Task: estimate the ML-r²SCAN+rVV10 result for InGaO₃(0001) with a Ba₂TiO₄(101̄) overlayer.
Answer: interface dipole (ID) -1.56 eV